Estimated by a model fitted to DFT

formula & method & remark & work per unit area to separate the interface into two free surfaces [J/m2] \\
\hline
I4/mmm In(110) on P41212 SiO2(100) & estimated r2SCAN+rVV10 & this method failed a lab check: work of separation & 1.66 \\
Ca$_2$ZnN$_2$(110) with a Zn$_2$V$_2$O$_7$(110) overlayer & estimated r2SCAN+rVV10 & - & 1.07 \\
Immm Ti3B4(001) on P63/mmc Ti(10-10) & estimated r2SCAN+rVV10 & - & 3.9 \\
ScN(100) with a HfO$_2$(010) (Pbca) overlayer & estimated r2SCAN+rVV10 & - & 1.08 \\
PdCoO$_2$(0001) with a SrTl(110) overlayer & estimated r2SCAN+rVV10 & - & 3.65 \\
cubic GeTe(110) with a CoGe$_2$(110) overlayer & estimated r2SCAN+rVV10 & this method failed a lab check: work of separation & 1.45 \\
Pm-3m NbIr3(111) on Pm-3m ScPd3(110) & estimated r2SCAN+rVV10 & - & 3.89 \\
TaN(10$\bar{1}$0) (P$\bar{6}$m2) with an YB$_2$(11$\bar{2}$0) overlayer & estimated r2SCAN+rVV10 & - & 2.15 \\
La$_3$TaO$_7$(001) with a CoGe(001) overlayer & estimated r2SCAN+rVV10 & this method failed a lab check: work of separation & 1.81 \\
AlTaO$_4$(010) with a WN(10$\bar{1}$0) overlayer & estimated r2SCAN+rVV10 & this method failed a lab check: work of separation & 0.99 \\
Nd$_2$O$_2$Se(0001) with a V(110) overlayer & estimated r2SCAN+rVV10 & this method failed a lab check: work of separation & 2.1 \\
IrGe$_4$(10$\bar{1}$1) with a TaN(10$\bar{1}$0) (P$\bar{6}$m2) overlayer & estimated r2SCAN+rVV10 & - & 0.9 \\